Calculated results with some random noise added

Task: estimate the approximate HSE06 result for the N-on-O substitution directly beside one Zr atom in place of a host Si atom in α-quartz SiO2 in P3221.
Answer: energy lowering upon pairing, N_O(+1) + Zr_Si(0) → N_O–Zr_Si(+1) 0.25 eV

Task: estimate the approximate HSE06 result for the P vacancy in the first coordination shell of the Cd_In substitutional defect in ZB InP.
Answer: binding energy for E_F pinned at mid-gap 0.88 eV

Q: What does approximate HSE06 give for an empty Al lattice site as a nearest neighbour of the H_i defect in zinc-blende AlAs (remark: v_Al–H_i can rearrange into a lower defect; v_Al can rearrange into a lower defect)?
A: The binding energy (positive if they attract) (v_Al(-2) + H_i(+1) → v_Al–H_i(-1)) is 2.31 eV.

Task: estimate the approximate HSE06 result for the first-neighbour pair formed by Ta occupying one Hf site and the V_Zr defect in HfZrO4 in Pc (an ordered alloy) (remark: Ta_Hf–v_Zr can rearrange into a lower defect; v_Zr can rearrange into a lower defect).
Answer: charge-conserving binding energy for Ta_Hf(0) + v_Zr(-4) → Ta_Hf–v_Zr(-4) 0.08 eV

Task: estimate the approximate HSE06 result for a B_Si substitution paired with substitutional Ge on the Si sublattice in β-Si3N4.
Answer: charge-neutral pair binding energy 0.05 eV

Task: estimate the approximate HSE06 result for P replacing a C atom beside Cl replacing a C atom in 4H-SiC.
Answer: neutral-state association energy -0.21 eV

Task: estimate the approximate HSE06 result for N at a site normally held by S with Ti on the Mo sublattice as its nearest neighbour in 2H-MoS2.
Answer: pair binding energy for a Fermi level at the conduction band's bottom -1.08 eV

Task: estimate the approximate HSE06 result for the Ga_As-Zn_Ga pair in zinc-blende GaAs in F-43m.
Answer: binding energy (positive if they attract) (Ga_As(+1) + Zn_Ga(-1) → Ga_As–Zn_Ga(0)) 1.01 eV